Estimated by a model fitted to DFT

- R-3m SnSb2Te4(0001) on R-3m KPrO2(10-14): ML-predicted r²SCAN+rVV10 work per unit area to separate the interface into two free surfaces 0.45 J m⁻²
- ZrMo2 (110)/Dy2O3 (110): ML-predicted r²SCAN+rVV10 (remark: this method failed a lab check: work of separation) work per unit area to separate the interface into two free surfaces 2.29 J m⁻²
- YAg (111)/WSi2 (001): ML-predicted r²SCAN+rVV10 work per unit area to separate the interface into two free surfaces 2.8 J m⁻²
- Fm-3m Al(111) on R-3c RhF3(0001): ML-predicted r²SCAN+rVV10 (remark: this method failed a lab check: work of separation) work per unit area to separate the interface into two free surfaces 4.69 J m⁻²
- Y2C (0001)/HfB2 (10-11): ML-predicted r²SCAN+rVV10 work per unit area to separate the interface into two free surfaces 2.75 J m⁻²
- Pnma HfSi(001) on Pnma IrGe(011): ML-predicted r²SCAN+rVV10 work per unit area to separate the interface into two free surfaces 2.75 J m⁻²
- NbC (100)/bcc W (110): ML-predicted r²SCAN+rVV10 work per unit area to separate the interface into two free surfaces 3.93 J m⁻²
- P4/mmm TiAl(001) on Immm V3B4(001): ML-predicted r²SCAN+rVV10 work per unit area to separate the interface into two free surfaces 4.82 J m⁻²